Estimates, from a fitted model

compound | ML-estimated band gap [electron-volts]
FeGeTaO6 | 2.53
DyKCdTe3 | 1.77
K2ScCu2S4 | 1.91
Nd3Lu3Zn2Se11 | 1.79
Bi0.75Cr0.25CeS3 [Pnma] | 0.81
KLaNO | 1.65
Rb3Ta2AsSe11 | 1.53
Si2.97Ge0.03Os2 | 0.98
Tl1.78Cu0.22S2.95 | 1.29
Ta7Ag3O19 [P63/m] | 3.64
Co2NdSbO6 | 2.22
RbSb(SO4)2 | 4.62
YCd2InSe5 | 1.91
CsPb2Cl0.38Br4.62 | 3.64
La11NbGe6Se12O19 | 2.18
Er2TiBe2O7 | 3.85
O4PtSr2 | 1.85
K3Be4AsSeO11 | 5.21
Sn0.95N0.05O2 | 3.85
Al2PtS5 [Pnma] | 1.80
Cs5TbZnFe2O8 | 2.64
Ba1.94Ca0.06O3 | 3.41
SmBiO3 | 2.85
Fe0.9Sn0.1CuO2 | 1.36
In0.9Tl0.1Sb2S4I | 1.75
Ga0.15Zn0.85SiP2 | 2.09
VGaTeO6 | 3.03
Sr2CoSe2S2O2 | 1.49
Ag3P0.98As0.02S3 | 2.36
Tl2Au2Cl6 | 1.95
NaNb2As0.97Sb0.03S10 | 1.75
Ba3NdScS6 | 2.50